A fitted model's guesses.

ML-r2SCAN run on BaNd2O4 (No. 62) finished: electron band mass = 0.74 mₑ
ML-r2SCAN run on Fr2Ho2ScBTeO10 (No. 14) finished: electron band mass = 0.62 mₑ
ML-r2SCAN run on Ti6AlIn2N11 (C2/c) finished: electron band mass = 0.66 mₑ
ML-r2SCAN run on K6LaBiSb4O16 (No. 2) finished: electron band mass = 0.67 mₑ
ML-r2SCAN run on KLiCdS2 (No. 156) finished: electron band mass = 0.274 mₑ
ML-r²SCAN+rVV10 run on PoO(SeO3) (No. 26) finished: electron band mass = 0.79 mₑ
ML-r2SCAN run on Sr2Pt3O8 (R-3m) finished: electron band mass = 2.17 mₑ
ML-r2SCAN run on LiCaVO4 (No. 63) finished: electron band mass = 3.2 mₑ